{"formula": "Zn4AuCu5", "sg": "P4/mmm", "xc": "ML-r2SCAN", "spectral reflectance R(λ) at 633 nm [%]": 92.6}
{"formula": "Rb2SeO4", "sg": "Pnma", "xc": "ML-r2SCAN shifted to the HSE06 gap", "birefringence Δn at 589 nm": 0.0098}